{"compound": "cubic ZrRh3(111) on top of bcc Ta(100)", "method": "ML-r²SCAN+rVV10", "remark": "this method failed a lab check", "work per unit area to separate the interface into two free surfaces [J m⁻²]": 4.95}
{"compound": "rhombohedral RbLaSe2(0001) on top of monoclinic ScTaO4(110), coincidence cell 2", "method": "ML-r²SCAN+rVV10", "remark": "this method failed a lab check", "work per unit area to separate the interface into two free surfaces [J m⁻²]": 0.23}
{"compound": "P63/mmc MoSe2(0001) on P42/mnm MgSb2O6(100)", "method": "ML-r²SCAN+rVV10", "remark": "this method failed a lab check", "work per unit area to separate the interface into two free surfaces [J m⁻²]": 0.31}
{"compound": "hexagonal Na3Sb(0001) on top of hexagonal MoSe2(0001)", "method": "ML-r²SCAN+rVV10", "remark": "this method failed a lab check", "work per unit area to separate the interface into two free surfaces [J m⁻²]": 0.36}
{"compound": "α-ThSiO4(100) on top of SiC(110) [F-43m]", "method": "ML-r²SCAN+rVV10", "remark": "this method failed a lab check", "work per unit area to separate the interface into two free surfaces [J m⁻²]": 2.07}
{"compound": "tetragonal MgF2(100) on top of orthorhombic Na3AgO2(001)", "method": "ML-r²SCAN+rVV10", "remark": "this method failed a lab check", "work per unit area to separate the interface into two free surfaces [J m⁻²]": 0.46}
{"compound": "P212121 BeO2H2(011) on Im-3m Mo(100), fit 3", "method": "ML-r²SCAN+rVV10", "remark": "this method failed a lab check", "work per unit area to separate the interface into two free surfaces [J m⁻²]": 1.47}
{"compound": "cubic BaS(100) on top of cubic BaO(100)", "method": "ML-r²SCAN+rVV10", "remark": "this method failed a lab check", "work per unit area to separate the interface into two free surfaces [J m⁻²]": 0.51}
{"compound": "cubic MgSe2(110) on top of tetragonal MnF2(100)", "method": "ML-r²SCAN+rVV10", "remark": "this method failed a lab check", "work per unit area to separate the interface into two free surfaces [J m⁻²]": 0.85}
{"compound": "cubic TaC(100) on top of trigonal ZrTe2(0001)", "method": "ML-r²SCAN+rVV10", "remark": "this method failed a lab check", "work per unit area to separate the interface into two free surfaces [J m⁻²]": 0.83}
{"compound": "cubic FeRh(111) on top of rhombohedral PtTe(0001)", "method": "ML-r²SCAN+rVV10", "remark": "this method failed a lab check", "work per unit area to separate the interface into two free surfaces [J m⁻²]": 2.08}
{"compound": "Fd-3m C(110) on Fddd TiSi2(001)", "method": "ML-r²SCAN+rVV10", "remark": "this method failed a lab check", "work per unit area to separate the interface into two free surfaces [J m⁻²]": 4.54}
{"compound": "trigonal Sc2C(01-11) on top of rhombohedral AgScO2(01-12)", "method": "ML-r²SCAN+rVV10", "remark": "this method failed a lab check", "work per unit area to separate the interface into two free surfaces [J m⁻²]": 2.50}
{"compound": "hexagonal La10Si8O3(10-10) on top of HfO2(010) [Pbca]", "method": "ML-r²SCAN+rVV10", "remark": "this method failed a lab check", "work per unit area to separate the interface into two free surfaces [J m⁻²]": 1.82}
{"compound": "P63/mmc BaAgSb(0001) on Pnna BiNbO4(010)", "method": "ML-r²SCAN+rVV10", "remark": "this method failed a lab check", "work per unit area to separate the interface into two free surfaces [J m⁻²]": 1.41}
{"compound": "Im-3m Li(110) on Pbca ZnAs(010)", "method": "ML-r²SCAN+rVV10", "remark": "this method failed a lab check", "work per unit area to separate the interface into two free surfaces [J m⁻²]": 1.64}